# Output of a DFT surrogate

crystal  space group  method  Abbe number
RbLiPuO3  P21/m  ML-r²SCAN shifted to the HSE06 gap  13.4